Crystal, Functional, Remark, n-type Schottky barrier height [eV]
Sr on F-terminated diamond(001), ML-r2SCAN with HSE06 band edges, this method failed a lab check, 0.3
LaIr5 on 3C-SiC(110), ML-r2SCAN with HSE06 band edges, this method failed a lab check, 0.5
ZrNi3 on a diamond (111) substrate, ML-r2SCAN with HSE06 band edges, this method failed a lab check, 4.2
VPt on an AlN (10-10) substrate, ML-r2SCAN with HSE06 band edges, this method failed a lab check, 2.8
Ir2Si on a ZnO (000-1) substrate, ML-r2SCAN with HSE06 band edges, this method failed a lab check, 0.1
YGa2 on a β-Ga2O3 (100) substrate, ML-r2SCAN with HSE06 band edges, this method failed a lab check, 0.0
PtSn on a Cd2SeTe (110) substrate, ML-r2SCAN with HSE06 band edges, this method failed a lab check, 0.0
ScAl3 on diamond(110), ML-r2SCAN with HSE06 band edges, this method failed a lab check, 4.3
MoIr3 on a 4H-SiC (0001) substrate, ML-r2SCAN with HSE06 band edges, this method failed a lab check, 2.0
NiB on a GaN (000-1) substrate, ML-r2SCAN with HSE06 band edges, this method failed a lab check, 0.5
LaGe on β-Ga2O3(100), ML-r2SCAN with HSE06 band edges, this method failed a lab check, 0.0
ScB2 on CdSe(000-1), ML-r2SCAN with HSE06 band edges, this method failed a lab check, 0.0